These calculated values have been blurred a little, so none is exact

| Formula | Space group | Case | Theory | Remark | Result |
|---|---|---|---|---|---|
| rutile SnO2 | P42/mnm | In on Sn's site next to Sb on Sn's site | approximate DFT-HSE06 | - | binding energy Eb (neutral defects, positive = bound) 2.7 eV |
| elemental silicon | - | Sb_Si-Nᵢ | approximate DFT-HSE06 | - | binding energy Eb ((Sb_Si-Nᵢ)•• formed from Sb_Si• + Nᵢ•, positive = bound) 0.04 eV |
| yttrium oxide fluoride | R3̄m | Asᵢ diffusion, rhombohedral, singly negative | approximate DFT-r2SCAN | The lowest form's or the saddle's largest moves, in the smaller cell and then in HSE06, add up to over 0.8 Å, so HSE06's value is less sure | E_mig for 3D diffusion 0.87 eV |
| diamond-cubic Ge | Fd-3m | P on Ge's site next to Sb on Ge's site | approximate DFT-HSE06 | - | (+2/0) transition level above the valence band 0.51 eV |
| indium monophosphide | - | Si_In-V_P | approximate DFT-HSE06 | at or just beyond a band edge in HSE06 | (0/−1) acceptor level below the conduction band 0.2 eV |
| m-zirconium(IV) oxide | - | C_O-Hf_Zr | approximate DFT-HSE06 | - | (+1/−2) transition level below the conduction band 2.61 eV |
| polar orthorhombic hafnium(IV) oxide | Pca2₁ | Mg_Hf-V_O | approximate DFT-HSE06 | the host may rearrange around Mg_Hf–v_O(+2) | (+2/0) transition level above the valence band 1.21 eV |
| indium gallium zinc oxide | P2/m | F_O-N_O, modeled as an ordered alloy | approximate DFT-HSE06 | - | binding energy Eb ((F_O-N_O)× formed from F_O• + N_O′, positive = bound) 0.63 eV |
| fluorite calcium difluoride | - | O_F-O_F | approximate DFT-HSE06 | - | (+2/+1) double donor level above the valence band 2.6 eV |
| β-gallium sesquioxide | C2/m | C_O-Ti_Ga | approximate DFT-HSE06 | C_O–Ti_Ga(+6) has rearranged away from the named sites; C_O–Ti_Ga(+6) may not be converged; the host may rearrange around C_O–Ti_Ga(+6); C_O(+5) may not be converged | binding energy Eb ((C_O-Ti_Ga)•••••• formed from C_O••••• + Ti_Ga•, positive = bound) -1.58 eV |
| β-trisilicon tetranitride | - | C_Si-C_Si | approximate DFT-HSE06 | C_Si–C_Si(-4) may not be converged | (−2/−4) transition level above the valence band 4.8 eV |
| magnesium monoxide | - | vacancy-assisted diffusion of substitutional fluorine on oxygen sites, triply positive | approximate DFT-r2SCAN | The guest and the vacancy have formal charges of one sign, so they may repel, and be kept together only by the definition | E_mig for 3D diffusion 1.9 eV |
| hafnon (hafnium(IV) silicate) | - | La_Hf | approximate DFT-HSE06 | - | (+1/0) donor level above the valence band 0.27 eV |
| HfZrO4 | Pc | Sc on Hf's site next to Sr on Hf's site, an ordered alloy | approximate DFT-HSE06 | the host may rearrange around Sc_Hf–Sr_Hf(+2); the host may rearrange around Sc_Hf–Sr_Hf(+1) | (+2/+1) double donor level below the conduction band 5.31 eV |
| 4H-carborundum | - | B_C-Fᵢ | approximate DFT-HSE06 | - | binding energy Eb ((B_C-Fᵢ)• formed from B_C× + Fᵢ•, positive = bound) 1.69 eV |
| alpha-aluminum(III) oxide | R3̄c | Mg_Al-Y_Al | approximate DFT-HSE06 | - | binding energy Eb ((Mg_Al-Y_Al)• formed from Mg_Al× + Y_Al•, positive = bound) 0.18 eV |